ML estimates for real and hypothetical materials (not simulated directly).

With an ML model of a dielectric-dependent hybrid+SOC, we obtain for the junction between Na₀.₅Ag₀.₅Ta₀.₅Nb₀.₅O₃ and LaAlO₃, strained to SrGeO₃ (001) (remark: this method failed a lab check) a ΔE_c (second layer relative to the first layer) of 2.0 eV. With an ML model of a dielectric-dependent hybrid+SOC, we obtain for the junction between β-In₀.₅Al₀.₅GaO₃ and β-AlGa₀.₅In₀.₅O₃, strained to β-AlIn₀.₅Ga₀.₅O₃ (010) (remark: this method failed a lab check) a ΔE_c (second layer relative to the first layer) of 0.1 eV. Calculations on SrZrO3/KTaO3 on K0.5Ag0.5NbO3(001) with an ML model of a dielectric-dependent hybrid+SOC (remark: this method failed a lab check) yield a ΔE_c (second layer relative to the first layer) of -1.9 eV. With an ML model of a dielectric-dependent hybrid+SOC, we obtain for the junction between β-Ga₀.₅Al₁.₅O₃ and β-Al₁.₂₅In₀.₂₅Ga₀.₅O₃, strained to β-Ga₂O₃ (2̄01) (remark: this method failed a lab check) a ΔE_c (second layer relative to the first layer) of -0.4 eV.